Estimated by a model fitted to DFT

HfO2 (space group Pca21), Ta on the Hf sublattice as a nearest neighbour of the W_Hf substitutional defect
functional: ML-HSE06
remark: shallow levels aren't counted
ε(-1/-3) above the valence band maximum: 5.05 eV